ML-r²SCAN predicts that Ca3Cu4Ge2 (C2/m) has an elastic modulus c44 of 34.1 GPa.
ML-r2SCAN+rVV10 gives Ba10C3Sb3 (P-62m) an elastic modulus c44 of 13.1 GPa.
ML-r²SCAN predicts that Ba3Er4O12 (Im-3m) has an elastic modulus c44 of 58.2 GPa.
ML-r²SCAN gives CuPtSc2 (Fm-3m) an elastic modulus c44 of 49.8 GPa.
ML-r²SCAN gives Cd3Mn3Sc3Se6W4 (P-3m1) an elastic modulus c44 of 22.7 GPa.
ML-r²SCAN predicts that zinc blende boron antimonide has an elastic modulus c44 of 110.1 GPa.
ML-r²SCAN gives MnTi2 (Fd-3m) an elastic modulus c44 of 54.2 GPa.
ML-r²SCAN gives Au3Ga4PtY2 (C2) an elastic modulus c44 of 33.7 GPa.